Estimated by a model fitted to DFT

P-3m1 HfTe2(0001) on I4/mmm Gd2BiO2(101) by surrogate r2SCAN+rVV10 → separation work 0.61 J/m²
Pm-3m TbMg(111) on Cmcm CaTi2O4(001) by surrogate r2SCAN+rVV10 → separation work 2.18 J/m²
Fm-3m PbS(111) on F-43m AlSb(111)B by surrogate r2SCAN+rVV10 → separation work 1.13 J/m²
C2/m Sr2Ru3O10(10-1) on Fd-3m ZrMo2(110) by surrogate r2SCAN+rVV10 → separation work 5.83 J/m²
Pnnm Pd2B(101) on P-6m2 MoC(10-10) by surrogate r2SCAN+rVV10 → separation work 3.4 J/m²
Im-3m Cs(111)/P6/mmm NdGa2(0001) stack by surrogate r2SCAN+rVV10 → separation work 0.9 J/m²
Im-3m Na(110) on P4/mmm FePt(101) by surrogate r2SCAN+rVV10 → separation work 1.59 J/m²
Y(0001) on ZrO2(110) (polar orthorhombic hafnia structure) by surrogate r2SCAN+rVV10 (remark: this method failed a lab check: a work of adhesion's change between two substrates) → ideal work of separation (W_sep) 2.36 J/m²
P63/mmc Ti3AlC2(0001)/I-4 BAsO4(100) stack by surrogate r2SCAN+rVV10 (remark: this method failed a lab check: work of separation) → separation work 4.49 J/m²
Fm-3m Al(111)/P63/mmc Ti(10-10) stack by surrogate r2SCAN+rVV10 → separation work 3.44 J/m²
Ir(001) on MgB2(10−11) (aluminium diboride structure) by surrogate r2SCAN+rVV10 (remark: this method has passed no lab check, and failed one on pairs that react) → ideal work of separation (W_sep) 4.56 J/m²
Al(001)/Sr-terminated SrMoO3(001) interface by surrogate r2SCAN+rVV10 (remark: this method has passed no lab check, and failed one on pairs that react) → ideal work of separation (W_sep) 0.94 J/m²
Fm-3m HfN(100)/P-4m2 CdZnTe2(001) [zincblende (100)] stack by surrogate r2SCAN+rVV10 (remark: this method failed a lab check: work of separation) → separation work 1.23 J/m²
Pm-3m ScAl3(100)/I-43m Li3NbO4(100) stack by surrogate r2SCAN+rVV10 (remark: this method failed a lab check: work of separation) → separation work 1.7 J/m²
P-62m TaN(10-11)/P4/mmm FeNi(100) stack by surrogate r2SCAN+rVV10 → separation work 3.34 J/m²
Pbcn FeAl3Si2(001)/Fd-3m LaMg2(100) stack by surrogate r2SCAN+rVV10 → separation work 2.99 J/m²
Fm-3m GeTe(111)/R-3 BiI3(01-12) stack by surrogate r2SCAN+rVV10 → separation work 0.43 J/m²
P6/mmm ThIr5(10-10)/P63/mmc Ru(10-10) stack by surrogate r2SCAN+rVV10 → separation work 5.76 J/m²
P63/mmc K3P(10-10)/P42/mnm MnF2(100) stack by surrogate r2SCAN+rVV10 → separation work 0.85 J/m²
Cmcm HfTe5(010)/Fm-3m Pd(110) stack by surrogate r2SCAN+rVV10 → separation work 1.92 J/m²
Fm-3m NiSi2(110)/Fm-3m Au(100) stack by surrogate r2SCAN+rVV10 → separation work 2.41 J/m²
I4/mmm Y2BiO2(001)/Pm-3m LiTl(100) stack by surrogate r2SCAN+rVV10 → separation work 1.79 J/m²
P63/mmc CuS(0001)/P-6m2 MoP(10-10) stack by surrogate r2SCAN+rVV10 → separation work 1.6 J/m²
Pm-3m YbPd(111)/R-3 ZnSnF6(01-12) stack by surrogate r2SCAN+rVV10 (remark: this method failed a lab check: work of separation) → separation work 3.3 J/m²
C2/c Cu6Sn5(100)/Pm-3m YAg(110) stack by surrogate r2SCAN+rVV10 → separation work 2.36 J/m²
Fm-3m Co2FeAl(111)/P4/mcc NbTe4(100) stack by surrogate r2SCAN+rVV10 → separation work 2.03 J/m²
Pm-3m SmRh(110)/R-3m Y2C(10-14) stack by surrogate r2SCAN+rVV10 → separation work 2.19 J/m²
F-43m LuNiSb(110)/Fm-3m Cs2TeCl6(110) stack by surrogate r2SCAN+rVV10 → separation work 1.49 J/m²
Pnma Ni2Si(100)/Cmc21 Zn2PN3(100) stack by surrogate r2SCAN+rVV10 (remark: this method failed a lab check: work of separation) → separation work 1.99 J/m²
Im-3m Na(100) on Pnma LaAsTe(101) by surrogate r2SCAN+rVV10 (remark: this method failed a lab check: work of separation) → separation work 0.84 J/m²
P63/mmc Ti2AlC(0001)/Pm-3m TiTc(110) stack by surrogate r2SCAN+rVV10 → separation work 4.77 J/m²
P-3m1 HfTe2(0001)/P-3m1 Zr5Te6(10-10) stack by surrogate r2SCAN+rVV10 → separation work 0.27 J/m²